Estimates from a network trained on simulations for materials that may not exist:

When Fr2Mg3S4 (#72) is calculated with ML-r2SCAN+rVV10, the highest phonon frequency is 418 cm-1.
We ran ML-r2SCAN on Rb2Ni4Ga5 (#71) and found that its interband ε2 (2 eV) is 12.
We ran ML-r2SCAN on Sr2NiY3Sb4 (P-4m2) and found that its least unscreened plasma energy over polarisations is 0.8 eV.
When FeRhIn (#129) is calculated with ML-r2SCAN, the highest plasma frequency is 5.2 eV.